Properties predicted by machine learning:

Formula	Space group	Case	Method	Remark	Result
amorphous Al57Si36Hf7 oxide	-	-	ML-r2SCAN with HSE06's shift	a learned potential made the glass; this method failed a lab check	estimated Tauc optical gap 6.20 eV
C2/c YNbO4(010) on P4/nmm LiOH(001)	-	-	ML-r2SCAN+rVV10 with HSE06 band edges	-	hole barrier from YNbO$_{4}$ into LiOH -0.36 eV
BiAl0.75Ga0.25O3/LaGaO3 interface, (001) orientation, at the in-plane lattice constant of KSbO3	-	-	an ML model of a dielectric-dependent hybrid with spin–orbit coupling	this method failed a lab check	hole barrier from BiAl$_{0.75}$Ga$_{0.25}$O$_{3}$ into LaGaO$_{3}$ 0.82 eV
Cu$_{2}$SiSeS$_{2}$	#44	substitutional P impurity at the Si site	ML-HSE06 hybrid DFT	further charges may be stable	(0/-1) thermodynamic transition level above the valence band edge 0.87 eV
ZrGe2 on CdTe(001)	-	-	ML-r2SCAN meta-GGA	-	interfacial energy 0.19 J/m2
1L bismuth oxybromide/iron(110) interface	-	-	ML-r2SCAN+rVV10 with HSE06 band edges	this method failed a lab check	Schottky barrier Φ$_{n}$ -0.56 eV
amorphous Si69Ba26B5 oxide	-	-	ML-r2SCAN+rVV10	a learned potential made the glass	Young's modulus 52.0 GPa
Ti$_{4}$Te$_{2}$Pd$_{9}$Pb$_{6}$	#160	Te and Pd on each other's sites, charge: 0	ML-r2SCAN meta-GGA	-	total energy change on exchanging the positions of two nearby atoms 1.75 eV
ScBiCd$_{2}$O$_{6}$	#14	neutral Sc vacancy defect, in the scandium-rich limit	ML-r2SCAN meta-GGA	-	defect formation enthalpy ΔH$_{f}$ 13.56 eV
NbAg$_{3}$Se$_{2}$S$_{2}$	#35	substitutional Sc impurity at the S site	ML-HSE06 hybrid DFT	further charges may be stable	(+1/0) thermodynamic transition level above the valence band edge 1.00 eV
GaFe$_{2}$La$_{2}$	#71	-	ML-r2SCAN meta-GGA	-	plasma energy 2.31 eV
ZrMg$_{3}$SrN$_{4}$	#88	Mg vacancy defect, defect formation energy minimized over growth conditions	ML-r2SCAN with HSE06 band edges	further charges may be stable	energy of defect formation with the Fermi level at the gap centre 3.10 eV